crystal; space group; functional; remark; result
Lu₂Ni₅B₄; C2/m; ML-r²SCAN; -; incompressibility 181 GPa
InSbSe₃; R3m; ML-HSE; -; predicted band gap 0.76 eV
Li₄Ge; I4/m; ML-r2SCAN+rVV10; -; formation energy per atom -0.30 eV/atom
Y₆CuSbO₁₃; Amm2; ML-r²SCAN; -; formation energy per atom -3.14 eV/atom
Ag2ZrBr6; R-3; ML-r2SCAN+rVV10; -; hole eff. mass 2.13 m_e
Sc₂Ga₂Hf₅O₁₆; C2/m; ML-r²SCAN; without LO-TO splitting; maximum zone-center phonon frequency (no LO-TO splitting) 781 1/cm
tetragonal Sn(100)/tetragonal BaSe₃(001) interface; -; ML-r2SCAN+rVV10 with HSE06 band edges; this method failed a lab check; barrier height ΦBn 0.51 eV
AgCd₂GaSe₄(010) slab; Cm; ML-r²SCAN; -; valence band maximum below the vacuum level 5.69 eV